These calculated values have been blurred a little, so none is exact

Within approximate HSE, Zr on In's site next to a vacancy of In in bixbyite In2O3 (space group Ia-3) (remark: the host may rearrange around Zr_In–v_In(+1)) is found to have a trap level Et − Ev (+/2−) of 1.06 eV.